| formula | symmetry | case | method | formation enthalpy [eV] |
|---|---|---|---|---|
| ScInSi<sub>3</sub>S<sub>15</sub> | P3m1, trigonal | neutral v<sub>Sc</sub> defect, Sc-rich | ML-r²SCAN | 7.69 |
| RbAuIn2 | Cmcm | neutral Rb vacancy, Rb-rich | ML-r²SCAN | 1.46 |
| La2MoO6 | C2/c | neutral La vacancy, La-rich | ML-r²SCAN | 12.00 |
| HfNb2C3 | P4/nmm | neutral C vacancy, C-rich | ML-r²SCAN | 0.06 |